Estimated by a model fitted to DFT

We ran ML-estimated HSE06 on Na on Hf's site next to a vacancy of Hf in monoclinic HfO2 and found that its binding energy for Na_Hf(-3) + v_Hf(-2) → Na_Hf–v_Hf(-5) is 0.06 eV. We ran estimated HSE06 on Fe on the Ge sublattice and a single Ga atom replacing Ge on neighbouring sites in rutile GeO2 in P42/mnm and found that its binding energy for E_F pinned at mid-gap is -0.41 eV. We ran ML-predicted HSE06 on a nearest-neighbor pair of a manganese atom at an interstitial site and a gallium vacancy in wurtzite GaN (remark: shallow levels aren't counted) and found that its (+1/0) level measured from the valence band maximum is 1.18 eV. When the first-neighbour pair formed by F on the O sublattice and a single Na interstitial in Hf0.5Zr0.5O2 in hafnia's polar orthorhombic form, with Hf and Zr in alternate (001) planes is calculated with estimated HSE06 (remark: shallow levels aren't counted), the location of ε(0/-2) above the valence band edge is 5.23 eV.